Calculated results with some random noise added

formula	space group	case	theory	remark	result
wurtzite ZnO	-	nearest-neighbor pair of Sn substituting for Zn and In on the Zn site	approximate HSE06	-	binding energy (Fermi level at the valence band's top) -0.87 eV
monoclinic ZrO2	-	La on Zr's site next to a vacancy of O	approximate HSE06	-	fixed-charge binding energy (q = +1) 0.99 eV
BN	P63/mmc	diffusing Br interstitials with charge -1, hexagonal	approximate HSE06	-	migration enthalpy (within the (0 0 1) plane) 0.23 eV
HfZrO4	Pc	interstitial H beside a W atom occupying a Hf site, an ordered alloy	approximate HSE06	-	ε(0/-1) − E_V 4.24 eV
Si2N2O	Cmc21	Al_Si-H_i complex	approximate HSE06	-	energy released by the reaction Al_Si(0) + H_i(+1) → Al_Si–H_i(+1) 0.46 eV
4H-SiC	-	Ti on Si's site next to interstitial N	approximate HSE06	Ti_Si–N_i can rearrange into a lower defect; N_i can rearrange into a lower defect	binding energy (positive if they attract) (Fermi level at the valence band's top) 0.67 eV
zinc-blende GaAs	-	As on Ga's site next to Si on Ga's site	approximate HSE06	-	energy of the +2/+1 transition below the conduction band bottom 1.13 eV
SiGe, ordered as zinc blende (the real alloy is random)	-	interstitial Fe atom, q = 0, unpaired electrons: 2	approximate HSE06	The search reached its limit of time before it had tried every likely hop, so a lower path is likelier than usual	migration barrier (in all three dimensions) 0.97 eV
silicon	-	substitutional Sn on the Si sublattice beside substitutional Sn on the Si sublattice	approximate HSE06	-	neutral-state association energy -0.29 eV
monoclinic HfO2	-	Lu_Hf substitutional defect immediately neighbouring one Cu atom in an interstitial position	approximate HSE06	-	association energy for Lu_Hf(-1) + Cu_i(+2) → Lu_Hf–Cu_i(+1) 0.21 eV
α-quartz SiO2	-	interstitial Na atom immediately neighbouring a single S atom replacing O	approximate HSE06	-	binding energy for all-neutral constituents -0.18 eV
bixbyite Y2O3	-	Li on interstitial sites carrying total charge +1	approximate r2SCAN	-	hopping barrier for long-range diffusion (in all three dimensions) 0.67 eV
rutile SnO2	P42/mnm	substitutional Ta on the Sn site paired with Zn on the Sn sublattice at nearest-neighbour distance	approximate HSE06	-	transition level below conduction band (+1/0) 2.83 eV
Si3N4	-	S interstitial [0], β-phase	approximate r2SCAN	-	migration barrier (along [0 0 1]) 0.77 eV
zinc-blende GaP	-	-3 state of the La_Ga-V_Ga pair	approximate HSE06	The r2SCAN search in 216 sites also met a path whose top is at only about 2.2 eV	energy barrier for diffusion (excluding formation) (in all three dimensions) 2.52 eV
corundum (Al2O3)	-	vacancy on the O sublattice with C at a site normally held by O as its nearest neighbour	approximate HSE06	-	+2/+1 thermodynamic level (from VBM) 2.91 eV
HfSiO4	-	+3 state of B_int, zircon-type	approximate r2SCAN	-	long-range migration barrier (along [0 0 1]) 0.63 eV
diamond	-	H(i) carrying total charge +1	approximate r2SCAN	-	migration barrier (in all three dimensions) 0.35 eV
wurtzite AlN	P63mc	Be on Al's site next to C on N's site	approximate HSE06	-	binding energy (positive if they attract) (Be_Al(-1) + C_N(-1) → Be_Al–C_N(-2)) -0.76 eV
In0.5Ga0.5As, with In and Ga in alternate (001) planes (the real alloy is mostly random)	-	Be_Ga-Sn_In pair	approximate HSE06	Be_Ga–Sn_In(0) can rearrange into a lower defect	binding energy at E_F = mid-gap 0.2 eV
wurtzite GaN	-	F_i interstitial beside As replacing a N atom	approximate HSE06	As_N–F_i can rearrange into a lower defect; F_i can rearrange into a lower defect	fixed-charge binding energy (q = -1) -0.27 eV
ZnTe	F-43m	interstitial Au, q = -1, zinc-blende	approximate r2SCAN	-	migration barrier (in all three dimensions) 0.51 eV
bixbyite In2O3	-	single Sn atom replacing In directly beside O at an interstitial site	approximate HSE06	-	charge-conserving binding energy for Sn_In(+1) + O_i(-2) → Sn_In–O_i(-1) 0.75 eV
β-Ga2O3	C2/m	Zn-on-Ga substitution and Be on the Ga sublattice on neighbouring sites	approximate HSE06	the host may rearrange around Be_Ga–Zn_Ga(+1)	transition level above valence band (+1/0) 0.39 eV
A-type La2O3	-	complex of the O vacancy and a vacant O site	approximate HSE06	-	transition level above valence band (-3/-4) 5.5 eV
zinc-blende BAs	-	complex of one As atom in place of a host B atom and a vacancy on the B sublattice at nearest-neighbour separation	approximate HSE06	-	binding energy (positive if they attract) (As_B(+2) + v_B(-1) → As_B–v_B(+1)) 1.23 eV
wurtzite BeO	-	Li_Be substitutional defect next to the O vacancy	approximate HSE06	-	association energy for Li_Be(-1) + v_O(0) → Li_Be–v_O(-1) 0.06 eV
TiSi2	Fddd	He migration by the interstitial mechanism, C54	approximate r2SCAN	-	migration enthalpy (in all three dimensions) 0.05 eV
TiO2	I41/amd	+3 state of interstitial Au, anatase	approximate HSE06	-	activation energy for migration (in all three dimensions) 2.43 eV
Ni	Fm-3m	C migration by the interstitial mechanism, fcc	approximate r2SCAN	-	diffusion barrier (in all three dimensions) 1.37 eV
rock-salt MgO	-	B on Mg's site next to Ga on Mg's site	approximate HSE06	B_Mg–Ga_Mg(-2) has rearranged away from the named sites; B_Mg–Ga_Mg(-3) has rearranged away from the named sites; the host may rearrange around B_Mg–Ga_Mg(-3); some electrons of B_Mg–Ga_Mg(-3) may be the host's own	CBM-referenced depth of ε(-2/-3) 0.35 eV